Output of a DFT surrogate for materials that may not exist:

compound, method, remark, work of separation per unit area [J/m^2]
film of C(0001) [P63/mmc] on ZnO(10-10) [P63mc], ML-r²SCAN+rVV10, this method failed a lab check, 0.43